Calculated results with some random noise added

We ran approximate HSE06 on platinum in place of one silicon atom paired with a carbon atom at an interstitial site in silicon (remark: Pt_Si–C_i(0) can rearrange into a lower defect; the host may rearrange around Pt_Si–C_i(0); Pt_Si–C_i can rearrange into a lower defect) and found that its charge-conserving binding energy for Pt_Si(0) + C_i(0) → Pt_Si–C_i(0) is 1.98 eV.
When a complex of N on the O site and Si at a Hf site in ferroelectric orthorhombic HfO2 is calculated with approximate HSE06, the binding energy of the neutral pair is 0.58 eV.
When the 1NN complex of Be occupying one Si site with a single O interstitial in 4H-SiC is calculated with approximate HSE06 (remark: Be_Si–O_i can rearrange into a lower defect), the binding energy associated with Be_Si(-2) + O_i(0) → Be_Si–O_i(-2) is 1.42 eV.
When the S_N-S_N complex in w-AlN is calculated with approximate HSE06, the association energy for S_N(0) + S_N(0) + e⁻ → S_N–S_N(-1) is -0.25 eV.
When a complex of an In_Ge substitution and a F atom at an interstitial site in germanium is calculated with approximate HSE06, the binding energy of the pair in charge state -2 is -0.58 eV.
When a H_i interstitial beside the O vacancy in monoclinic ZrO2 (P21/c) is calculated with approximate HSE06, the complex binding energy with E_F at the host's own trapped hole's level is -0.13 eV.
We ran approximate HSE06 on one H atom in an interstitial position as a nearest neighbour of the F-on-O substitution in bixbyite In2O3 (Ia-3) and found that its binding energy (positive if they attract) (F_O(+1) + H_i(+1) → F_O–H_i(+2)) is -0.17 eV.
We ran approximate HSE06 on a single Ta atom replacing Sn immediately neighbouring the V_O defect in tetragonal rutile SnO2 and found that its energy gain upon Ta_Sn(+1) + v_O(0) → Ta_Sn–v_O(+1) is -0.22 eV.
When S on As's site next to Si on Ga's site in zinc-blende GaAs (F-43m) is calculated with approximate HSE06, the binding energy of the complex formed via S_As(+1) + Si_Ga(+1) + e⁻ → S_As–Si_Ga(+1) is -0.14 eV.
When the C_N-P_N pair in wurtzite GaN is calculated with approximate HSE06, the binding energy (positive if they attract) (C_N(0) + P_N(0) → C_N–P_N(0)) is 0.18 eV.
When a nearest-neighbor pair of the Si vacancy and substitutional F on the O sublattice in sinoite (Si2N2O) is calculated with approximate HSE06 (remark: the host may rearrange around v_Si(-2); v_Si can rearrange into a lower defect), the binding energy for E_F pinned at mid-gap is 4.09 eV.
We ran approximate HSE06 on the nearest-neighbour configuration of the Si-on-In substitution and Be occupying one In site in zinc-blende InP and found that its binding energy (positive if they attract) (between neutral defects) is 1.81 eV.
We ran approximate HSE06 on Y occupying one Ti site next to Mg substituting for Ti in anatase TiO2 and found that its fixed-charge binding energy for Mg_Ti(0) + Y_Ti(-1) → Mg_Ti–Y_Ti(-1) is 0.42 eV.
We ran approximate HSE06 on the N_Se-Nb_W complex in 2H-WSe2 and found that its binding energy with the Fermi level at mid-gap is 0.06 eV.
We ran approximate HSE06 on the Hf_Si-Mg_Si pair in quartz (SiO2) (P3221) and found that its association energy for Hf_Si(0) + Mg_Si(-2) → Hf_Si–Mg_Si(-2) is -0.18 eV.
We ran approximate HSE06 on a complex of a Be_C substitution and Sn on the C site in diamond and found that its defect-pair binding energy for Be_C(-1) + Sn_C(0) → Be_C–Sn_C(-1) is 1.7 eV.